A fitted model's guesses for real and hypothetical materials:

According to ML-r²SCAN+U, monoclinic MnAs4O12 (No. 5) has an estimated change in band gap per unit volumetric strain of -2.20 eV. At the ML-DFT-HSE06 level, F on Te's site in Ag2CdSiTe2Se2 (C2) (remark: further charges may be stable) shows a trap depth E_c − E_t (0/+) of 0.00 eV. According to ML-DFT-r2SCAN, triclinic La4Co2Mo2N7 (No. 2) has a highest magnetic moment on any atom of 1.66 μB. According to ML-r²SCAN+U, triclinic Tl8Si3Ag2Ge3S24 (No. 2) has a net magnetization of 0.000 μ_B/atom. According to ML-r²SCAN+rVV10, TiAl(101) on YF3(010) (β-YF3 structure) has an interfacial distance of 1.86 Å. At the ML-r²SCAN + spin-orbit coupling level, monoclinic Na3La4Ta3Ti3O21 (No. 5) shows a r²SCAN energy gap with spin-orbit interaction of 3.00 eV. According to ML-r²SCAN+rVV10, against HSE06's band edges, hydrogen at an interstitial site (H_{i}) in monoclinic Sn3WO6 (No. 15) has a deepest defect transition level, from the nearer of the VBM and CBM of 0.83 eV. According to ML-DFT-HSE06, Ba4LaIn7Bi4Sb6 (C2/m) has an estimated E_g (with SOC) of 0.10 eV. According to ML-r²SCAN shifted to the HSE06 gap, orthorhombic SrCdSnO4 (No. 74) has an ideal solar cell efficiency η (thickness L = 0.5 μm, direct absorption) of 1.2 %. According to ML-DFT-HSE06, a bromine atom occupying a selenium lattice site (Br_{Se}) in triclinic RuMo2Se4 (No. 2) (remark: further charges may be stable) has a trap depth E_c − E_t (0/+) of 0.04 eV. According to ML-r²SCAN shifted to the HSE06 gap, monoclinic Na3InCr2S6 (No. 12) has a direct-transition absorption onset at α = 10 × 10⁴ cm⁻¹ of 3.15 eV. At the ML-DFT-r2SCAN level, monoclinic K3Eu(AlO3)2 (No. 5) shows a separation of the two highest valence bands in the VBM spin channel of 0.008 eV. At the ML-DFT-r2SCAN level, tetragonal Sr2HfAg (No. 123) shows an unscreened Drude plasma energy of 2.93 eV. At the ML-DFT-r2SCAN level, tetragonal MgNi4Zn2Ge (No. 123) shows a second-order elastic constant C66 of 25.0 GPa. According to ML-r²SCAN+rVV10 shifted to the HSE06 gap, triclinic B16H14F2Cl3Se (No. 1) has a direct-transition absorption coefficient α(589 nm) of 0.0 per μm. According to ML-DFT-r2SCAN, tetragonal Ni5InTl4 (No. 123) has a lateral contraction ratio ν of 0.371.